La3SeS3 in R-3, No. 148 by ML-r2SCAN+rVV10 → shear modulus 29.0 GPa
glassy GeC:H (62 at.% Ge, 29 at.% C and 9 at.% H, ρ = 2.428 g/cm³) by ML-DFT-r2SCAN (remark: a learned potential made the glass) → ε_s 18.2
SrLaCaSbO6 in P21, No. 4, (100) surface by ML-DFT-r2SCAN → surface energy 1.24 J/m2
MnFe15B32 in Pm, No. 6, (100) surface by ML-DFT-r2SCAN → WF 4.91 eV
CsF (100) [Fm-3m]/ZnAs (010) [Pbca] junction by ML-r2SCAN+rVV10 with HSE06 band edges → valence band step from ZnAs to CsF -3.07 eV
Sc3PtZn in Cmcm by ML-DFT-r2SCAN → bulk resistivity at room temperature 68 μΩ-cm
LiCe2CuSe4 in Cmcm, No. 63 by ML-DFT-r2SCAN → hole effective mass m_p* 12.9 m0
Cu2Nb2O7 in C2/c, No. 15 by ML-PBEsol+U → static k value 11.2
CuTaTe3 in P2/m, No. 10, Ta–Cu exchange defect, charge: 0 by ML-r2SCAN+rVV10 → close anti-site pair energy 2.17 eV
NdLuSc2O6 in P21/m, No. 11, Nd–Lu exchange defect, charge: 0 by ML-DFT-r2SCAN → close anti-site pair energy 0.64 eV
Li6MnO4 in Pnma, (011) surface by ML-r2SCAN+U → surface energy 0.73 J/m2
(S12)(CO2) in C2/m by ML-HSE06+D3 → estimated band-gap energy 3.03 eV